# Learned estimates of DFT results for possibly hypothetical materials (not first-principles results)

[an ML model of a learned potential] amorphous Se73Ta27 oxide: density ρ = 4.55 g cm⁻³
[ML-r2SCAN] KRbPr2O4 (space group Pca2_1): static dielectric constant κ = 15.5